{"compound": "monoclinic Mg₂Si₂AsP₃", "space_group": "C2, monoclinic", "system": "Ti_Si, Δμ at the growth limit of lowest defect ΔHf", "method": "ML-r²SCAN with HSE06 band edges", "remark": "further charges may be stable", "formation energy E_f of the defect with charge -1 for a Fermi level at the top of the valence band [eV]": 3.59}
{"compound": "cubic LaPd₃", "space_group": "Pm3̄m, cubic", "method": "ML-r²SCAN", "DOS at the Fermi level [per eV per atom]": 0.234}
{"compound": "trigonal SrVTaO₆", "space_group": "P3̄1c, trigonal", "method": "ML-r²SCAN shifted to the HSE06 gap", "E_onset (direct absorption, α = 1/μm) [eV]": 3.77}
{"compound": "tetragonal Sr₈As₅F", "space_group": "I4̄, tetragonal", "method": "ML-r²SCAN+rVV10", "hole eff. mass (ab plane) [m_e]": 0.66}
{"compound": "hexagonal Sc₆Ga₆C₄Se₅O₅", "space_group": "P6₃/mmc, hexagonal", "method": "ML-r²SCAN shifted to the HSE06 gap", "refractive index extrapolated to infinite wavelength": 2.70}
{"compound": "non-crystalline cobalt-tantalum-tellurium (57 at.% Co, 27 at.% Ta and 16 at.% Te)", "method": "ML-r²SCAN", "remark": "a learned potential made the glass", "mean number of nearest neighbours": 10.9}
{"compound": "P63mc CdS(0001)A on Cmcm KCuO2(110)", "method": "ML-r²SCAN+rVV10 with HSE06 band edges", "ΔEc (CdS relative to KCuO₂) [eV]": 0.08}
{"compound": "hexagonal Pt₆Ga₂Ge", "space_group": "P6̄2m, hexagonal", "method": "ML-r²SCAN", "interconnect figure of merit ρλ [×10⁻¹⁶ Ω m²]": 16.9}